MoPd3 (Fm-3m) | ML-r²SCAN | bulk modulus 223 GPa
N2O9Ti2 (C2) | ML-r²SCAN+U and HSE06 | electronic permittivity 3.28
Nb4N5/ZnO(10-10) | ML-r²SCAN | interface energy 0.38 J/m²
ZrCaS3 (Pnma), at 300 K | ML-r²SCAN | isotopically pure lattice thermal conductivity 2.36 W/(m K)